Machine-learning estimates, not calculations

With estimated r2SCAN+rVV10, we obtain for rhombohedral antimony(0001) on cubic zinc telluride (111)B (remark: this method failed a lab check: work of separation) an ideal work of separation (W_sep) of 0.37 J/m^2.

Calculations on titanium aluminide (101) deposited on Sn-ended calcium stannate (010) (orthorhombic perovskite structure) with estimated r2SCAN+rVV10 (remark: this method failed a lab check: a work of adhesion's change between two substrates) yield a separation work of 3.62 J/m^2.

With estimated r2SCAN+rVV10, we obtain for cubic lead(111) on cubic scandium trialuminide (100) an ideal work of separation (W_sep) of 1.48 J/m^2.

Calculations on orthorhombic tantalum(V) nitride (110) on hexagonal zinc oxide (11-20) with estimated r2SCAN+rVV10 yield an ideal work of separation (W_sep) of 1.6 J/m^2.

With estimated r2SCAN+rVV10, we obtain for orthorhombic Nb3B4(001) on cubic BaNbO3(110) an ideal work of separation (W_sep) of 2.46 J/m^2.

Calculations on monoclinic hafnium tritelluride (001) on rhombohedral SmSI(0001) with estimated r2SCAN+rVV10 (remark: this method failed a lab check: work of separation) yield an ideal work of separation (W_sep) of 0.21 J/m^2.

With estimated r2SCAN+rVV10, we obtain for Pmn21 WTe2(001) on R-3m Ti5Al2C3(0001) an ideal work of separation (W_sep) of 2.1 J/m^2.

Calculations on cubic Ti3AlN(110) on rhombohedral Mo3Te4(01-12) with estimated r2SCAN+rVV10 yield an ideal work of separation (W_sep) of 2.33 J/m^2.

With estimated r2SCAN+rVV10, we obtain for cubic V3Sb(110) on rhombohedral KYS2(10-14) (remark: this method failed a lab check: work of separation) an ideal work of separation (W_sep) of 1.75 J/m^2.

With estimated r2SCAN+rVV10, we obtain for P63/mmc Ti(0001) on Pm-3m FeCo(110) an ideal work of separation (W_sep) of 5.42 J/m^2.

Calculations on cubic sodium(100) on cubic ruthenium monosilicide (100) with estimated r2SCAN+rVV10 (remark: this method failed a lab check: work of separation) yield an ideal work of separation (W_sep) of 1.46 J/m^2.

With estimated r2SCAN+rVV10, we obtain for rhombohedral trinickel diselenide (10-11) on tetragonal dihafnium silicide (001) an ideal work of separation (W_sep) of 3.52 J/m^2.

With estimated r2SCAN+rVV10, we obtain for Fm-3m Ag(100) on Pm-3m SrTl(111) an ideal work of separation (W_sep) of 1.62 J/m^2.

Calculations on trigonal lanthanum oxide (0001) on cubic mercuric fluoride (111) with estimated r2SCAN+rVV10 yield an ideal work of separation (W_sep) of 1.51 J/m^2.

With estimated r2SCAN+rVV10, we obtain for monoclinic ditellurium pentoxide (001) on cubic potassium magnesium fluoride (100) an ideal work of separation (W_sep) of 0.39 J/m^2.

With estimated r2SCAN+rVV10, we obtain for P4/mbm V3B2(100) on P4/nmm LaOCl(001) (remark: this method failed a lab check: work of separation) an ideal work of separation (W_sep) of 0.99 J/m^2.

With estimated r2SCAN+rVV10, we obtain for hexagonal tungsten mononitride (10-10) on cubic lanthanum(111) an ideal work of separation (W_sep) of 3 J/m^2.

With estimated r2SCAN+rVV10, we obtain for iridium(001) deposited on yttrium disilicate (110) (thortveitite structure) (remark: this method failed a lab check: a work of adhesion's change between two substrates) a separation work of 1.43 J/m^2.

Calculations on cubic triiron silicide (110) on tetragonal iridium oxide (100) with estimated r2SCAN+rVV10 yield an ideal work of separation (W_sep) of 3.74 J/m^2.

Calculations on I-42d SiO2(100) on F-43m CuCl(100) with estimated r2SCAN+rVV10 yield an ideal work of separation (W_sep) of 1.63 J/m^2.

Calculations on iridium(001) deposited on iridium oxide (100) (rutile structure) with estimated r2SCAN+rVV10 (remark: this method has passed no lab check, and failed one on pairs that react) yield a separation work of 3.47 J/m^2.

Calculations on cubic aluminum(110) on cubic ScPt3(111) with estimated r2SCAN+rVV10 yield an ideal work of separation (W_sep) of 3.44 J/m^2.

Calculations on Immm CsS(101) on P-62m NaO(10-10) with estimated r2SCAN+rVV10 yield an ideal work of separation (W_sep) of 0.78 J/m^2.

With estimated r2SCAN+rVV10, we obtain for Fm-3m Ir(111) on Pm-3m TmIn3(110) an ideal work of separation (W_sep) of 3.43 J/m^2.

Calculations on hexagonal zirconium monotelluride (10-11) on cubic iron(II,III) oxide (110) with estimated r2SCAN+rVV10 yield an ideal work of separation (W_sep) of 2.2 J/m^2.

Calculations on tetragonal tin(110) on tetragonal titanium aluminide (101) with estimated r2SCAN+rVV10 yield an ideal work of separation (W_sep) of 2.07 J/m^2.

With estimated r2SCAN+rVV10, we obtain for tetragonal indium bismuthide (001) on orthorhombic Pd3Te2(010) an ideal work of separation (W_sep) of 0.88 J/m^2.

Calculations on hexagonal Hf5Si3(10-10) on hexagonal zinc oxide (11-20) with estimated r2SCAN+rVV10 (remark: this method failed a lab check: work of separation) yield an ideal work of separation (W_sep) of 2.98 J/m^2.

With estimated r2SCAN+rVV10, we obtain for monoclinic gadolinium niobate (010) on tetragonal SrZnF4(112) an ideal work of separation (W_sep) of 1.33 J/m^2.

Calculations on triclinic Nb2Se9(010) on monoclinic neodymium diselenide (100) with estimated r2SCAN+rVV10 yield an ideal work of separation (W_sep) of 0.6 J/m^2.

With estimated r2SCAN+rVV10, we obtain for orthorhombic hafnium monosilicide (210) on orthorhombic germanium monosulfide (001) (remark: this method failed a lab check: work of separation) an ideal work of separation (W_sep) of 0.94 J/m^2.

With estimated r2SCAN+rVV10, we obtain for tetragonal tantalum arsenide (103) on cubic rhodium(111) an ideal work of separation (W_sep) of 3.64 J/m^2.